{"formula": "Fr2Cs2Y2Mg2S9", "sg": "P21/c", "xc": "ML-r2SCAN+SOC", "r2SCAN gap with SOC [eV]": 2.02}
{"formula": "monoclinic Gd2W2SO12", "sg": "C2/c", "xc": "ML-r2SCAN+SOC", "r2SCAN gap with SOC [eV]": 4.24}
{"formula": "trigonal AuScSeS", "sg": "P3m1", "xc": "ML-r2SCAN+SOC", "r2SCAN gap with SOC [eV]": 1.02}
{"formula": "GePb3ICl7", "sg": "P1", "xc": "ML-r2SCAN+SOC", "r2SCAN gap with SOC [eV]": 2.43}
{"formula": "Ca4AsCl5", "sg": "C2/m", "xc": "ML-r2SCAN+SOC", "r2SCAN gap with SOC [eV]": 2.16}
{"formula": "Zr2H6N8O3", "sg": "P-1", "xc": "ML-r2SCAN+SOC", "r2SCAN gap with SOC [eV]": 3.35}
{"formula": "monoclinic C10H8N2", "sg": "P2", "xc": "ML-r2SCAN+SOC", "r2SCAN gap with SOC [eV]": 3.00}
{"formula": "tetragonal NaBiCd2F8", "sg": "I4/mmm", "xc": "ML-r2SCAN+SOC", "r2SCAN gap with SOC [eV]": 4.27}
{"formula": "monoclinic K4Sc2InF11", "sg": "C2/m", "xc": "ML-r2SCAN+SOC", "r2SCAN gap with SOC [eV]": 4.09}
{"formula": "orthorhombic LiAg2Br2H", "sg": "Cmc21", "xc": "ML-r2SCAN+SOC", "r2SCAN gap with SOC [eV]": 2.09}
{"formula": "K2Ba10Si4O18(O2)", "sg": "P4/m", "xc": "ML-r2SCAN+SOC", "r2SCAN gap with SOC [eV]": 1.78}
{"formula": "orthorhombic CaYAgS3", "sg": "Cmcm", "xc": "ML-r2SCAN+SOC", "r2SCAN gap with SOC [eV]": 2.08}
{"formula": "tetragonal KBa2Ga2F11", "sg": "I4/mmm", "xc": "ML-r2SCAN+SOC", "r2SCAN gap with SOC [eV]": 7.23}
{"formula": "monoclinic gallium(III) telluride", "sg": "P21/c", "xc": "ML-r2SCAN+SOC", "r2SCAN gap with SOC [eV]": 0.97}
{"formula": "orthorhombic LaAg2Ti2NbO9", "sg": "Fmmm", "xc": "ML-r2SCAN+SOC", "r2SCAN gap with SOC [eV]": 1.51}
{"formula": "Ca2YAgAsBr5", "sg": "R-3m", "xc": "ML-r2SCAN+SOC", "r2SCAN gap with SOC [eV]": 1.81}